Estimated by a model fitted to DFT

Formula & Symmetry & System & Method & Remark & (-1/+1) charge transition level above the VBM [eV] \\
\hline
monoclinic HfO2 & P21/c & interstitial K next to interstitial O & ML-predicted HSE & shallow levels aren't counted & 2.14 \\